Output of a DFT surrogate for real and hypothetical materials (not calculations)

We ran ML-r2SCAN+rVV10 on Bi2Sb2Te3S3 [R3m] and found that its bulk modulus is 33.5 GPa.
When a neutral In vacancy in In2AlP3 [I-4m2] (In-rich) is calculated with ML-r2SCAN+rVV10, the formation energy is 4.62 eV.
We ran ML-r2SCAN meta-GGA on Y4Nb2Zn3C3 [C2/c] and found that its resistivity at 300 K is 129 μΩ cm.
We ran ML-r2SCAN+rVV10 with HSE06 band edges on ML GaS/Os(101̄0) (remark: this method failed a lab check) and found that its electron barrier is 0.90 eV.
We ran ML-r2SCAN+rVV10 on Cu1 Sc1 Te2 [No. 10] and found that its shear modulus is 27.3 GPa.
When Er4 F1 K5 O16 Ti4 [No. 82] is calculated with ML-r2SCAN meta-GGA, the shear modulus is 59 GPa.
When the (110) surface of ZnGa2SnN4 [Pmn21] is calculated with ML-r2SCAN+rVV10, the ionization potential is 5.77 eV.
We ran ML-r2SCAN+rVV10 with HSE06 band edges on I4/mmm In(110) on Pbcm TlF(100) (remark: this method failed a lab check) and found that its electron barrier is 1.10 eV.
When a gold atom occupying a zinc lattice site (Au_Zn) in As4 Be1 Si2 Zn1 [No. 82] is calculated with an ML model of the study of a defect (r2SCAN, against HSE06's band edges) (remark: further charges may be stable), the defect's formation energy in mid-gap, under the growth that favours it is 0.69 eV.
When Bi5 Fe1 Zr10 [No. 97] is calculated with ML-r2SCAN meta-GGA, the predicted band gap is 0.00 eV.
When the (100) surface of Lu2SbAsO8 [I41/amd] is calculated with ML-r2SCAN+rVV10, the ionization potential is 7.39 eV.
We ran ML-r2SCAN meta-GGA on the (130) surface of Zr7TcN9 [Cmcm] and found that its work function is 2.63 eV.